Learned estimates of DFT results for possibly hypothetical materials:

crystal & space group & system & functional & formation energy E_f [eV] \\
\hline
CaO2Tl2 & R-3m, No. 166 & neutral vacant O site (Va_O), O-rich growth conditions & ML-r²SCAN & 4.34 \\
A-site-ordered perovskite Cu3O12Ru4Sr & - & neutral vacant Sr site (Va_Sr), Sr-rich growth conditions & ML-r²SCAN & 5.98 \\
Co2Pd11 & I-43m, No. 217 & neutral vacant Co site (Va_Co), Co-rich growth conditions & ML-r²SCAN & 1.37 \\
Ga4Pt4Sr3 & Immm, No. 71 & neutral vacant Ga site (Va_Ga), Ga-rich growth conditions & ML-r²SCAN & 1.43 \\
GaNSr & Cmcm, No. 63 & neutral vacant N site (Va_N), N-rich growth conditions & ML-r²SCAN+rVV10 & 1.50 \\
Ga3In9Sc20 & P4_2nm, No. 102 & neutral vacant Sc site (Va_Sc), Sc-rich growth conditions & ML-r²SCAN & 0.75 \\
O15Sb4Se2Te & P1, No. 1 & neutral vacant O site (Va_O), O-rich growth conditions & ML-r²SCAN+U & 1.14 \\
Ba5Sc2As2Se5S6 & Cm & neutral As vacancy, As-rich & ML-r²SCAN+rVV10 & 1.82 \\
Ag3O6RuSr2 & C2/m, No. 12 & neutral vacant Sr site (Va_Sr), Sr-rich growth conditions & ML-r²SCAN & 8.10 \\
CdEu3O2 & Immm, No. 71 & neutral vacant O site (Va_O), O-rich growth conditions & ML-r²SCAN & 6.26 \\
HfLi2Se5Sr2 & C2/m, No. 12 & neutral vacant Se site (Va_Se), Se-rich growth conditions & ML-r²SCAN+rVV10 & 3.66 \\
FeLaRhSi2 & I-4m2, No. 119 & neutral vacant Fe site (Va_Fe), Fe-rich growth conditions & ML-r²SCAN & 0.96 \\
AuBa6Ni2Sb & P-6m2, No. 187 & neutral vacant Ni site (Va_Ni), Ni-rich growth conditions & ML-r²SCAN & 0.04 \\
AuCs3Cu3RbTe12W3 & C2, No. 5 & neutral vacant W site (Va_W), W-rich growth conditions & ML-r²SCAN & 1.74 \\
GaMg4N3 & P6_3/mmc, No. 194 & neutral vacant N site (Va_N), N-rich growth conditions & ML-DFT-LDA & 2.55 \\
Bi2O6S & C2/c, No. 15 & neutral vacant O site (Va_O), O-rich growth conditions & ML-r²SCAN & 2.96 \\
Ce2O8PaY & I-4m2, No. 119 & neutral vacant O site (Va_O), O-rich growth conditions & ML-r²SCAN+U & 3.74 \\
CuGa2O4Rb & Pccn, No. 56 & neutral vacant Cu site (Va_Cu), Cu-rich growth conditions & ML-r²SCAN & 0.97 \\
SmCu(CN2)2 & Pbcn & neutral N vacancy, N-rich & ML-r²SCAN & 2.87 \\
C4N5S3 & P-1, No. 2 & neutral vacant N site (Va_N), N-rich growth conditions & ML-r²SCAN & 0.71 \\
CuWO4 & Cmcm & neutral O vacancy, O-rich & ML-r²SCAN & 3.19 \\
MgN4Ta2 & P6_3mc, No. 186 & neutral vacant Mg site (Va_Mg), Mg-rich growth conditions & ML-r²SCAN & 5.32 \\
Zr2SnC & P63/mmc & neutral C vacancy, C-rich & ML-r²SCAN & 3.45 \\
HfZr3Si4 & Pm & neutral Si vacancy, Si-rich & ML-r²SCAN & 2.58 \\